{"compound": "rubidium molybdenum chloride (Rb2MoCl6)", "space_group": "I4/mmm", "method": "ML-r2SCAN+U+rVV10", "ab-plane hole mass [m0]": 3.9}
{"compound": "lithium manganese iodide (Li2MnI4)", "space_group": "I-42m", "method": "ML-r2SCAN+U+rVV10", "ab-plane hole mass [m0]": 2.54}